Estimates for ideal, clean interfaces

Fm-3m BaF2(111) on P-3m1 SnS2(0001) by ML-r²SCAN+rVV10 => work of separation (WoS) 0.2 J m-2
Pm-3m HfRu(110) deposited on I-42d AgAlTe2(101) by ML-r²SCAN+rVV10 (remark: this method failed a lab check: work of separation) => work of separation (WoS) 2 J m-2